According to ML-r2SCAN+rVV10 with HSE06 band edges, tetragonal Ag2BaGeS4(001) covered by monoclinic yttrium orthosilicate (10-1), coincidence cell 2 has a VBO (Y2SiO5 relative to Ag2BaGeS4) of -2.85 eV.
At the ML-DFT-r2SCAN level, a stack with a mixed oxide of cerium (75%) and beryllium (25%) between amorphous SiO2 and amorphous HfO2 (remark: a learned potential made the glass; this method failed a lab check; the HfO2 is largely crystalline) shows a ΔVt of -0.424 V.
According to ML-HSE06 + SOC, Zn0.1875Cd0.8125Se/MgS0.5Se0.25Te0.25 on In0.625Al0.375As(001) (remark: this method failed a lab check) has a CBO (MgS0.5Se0.25Te0.25 relative to Zn0.1875Cd0.8125Se) of 1.29 eV.
At the ML-DFT-r2SCAN level, Ta2Fe3Ga in P63/mmc shows a predicted VBM–CBM gap of 0.00 eV.
At the ML-r2SCAN+rVV10 level, melt-quenched amorphous silicon germanium boron oxide (Si0.61Ge0.33B0.06O1.97) (remark: a learned potential made the glass) shows an elastic modulus of 56 GPa.
According to ML-DFT-r2SCAN, Ra3Ca3TeSeO12 in P-1 has a shear modulus of 55 GPa.
According to ML-DFT-r2SCAN, the ScV2 (001) surface in I4/mmm has a work function φ of 3.05 eV.
At the ML-r2SCAN with HSE06 band edges level, a vacant O site in MgGe2O3 in Pnma (remark: further charges may be stable) shows an ε(+1/0) − E_v of 0.84 eV.
According to ML-r2SCAN+U, with HSE06's ε∞, Ba6Mg9Mn3Ge2O14 in P-1 has an ε(0) of 18.0.
At the ML-DFT-r2SCAN level, Ba2InSbO6 in R-3 (at 300 K) shows a lattice thermal conductivity κ_pure of isotopically pure material of 2.63 W/(m·K).
According to ML-r2SCAN+rVV10, without spin-orbit coupling, over all directions, Ag3Sn3Bi9Se14S7 in P63 has an average electron effective mass of 0.37 mₑ.
According to ML-r2SCAN+rVV10, melt-quenched amorphous Se-Al-Ga (43 at.% Al and 7 at.% Ga, balance Se) (remark: a learned potential made the glass) has a ΔE_f of -0.85 eV/atom.
At the ML-DFT-r2SCAN level, crystalline HfTi on amorphous Al2O3 (remark: a learned potential made the glass; this method failed a lab check) shows a Φ_m,eff of 3.60 eV.
According to ML-r2SCAN+rVV10, amorphous Ga13Sn72Te15 (remark: a learned potential made the glass) has an elastic modulus of 44.6 GPa.
According to ML-DFT-HSE06, Ti7H9N in C2/c has a predicted VBM–CBM gap of 0.00 eV.
At the ML-DFT-r2SCAN level, Sr2MgGe2O7 in Pccm shows an average linear thermal expansion coefficient at 300 K of 10.5 ppm/K.